# Predictions of a model fitted to DFT for known or invented materials

ML-r2SCAN predicts that LiTi20C2N24 in No. 60 has an E_f of -1.63 eV per atom.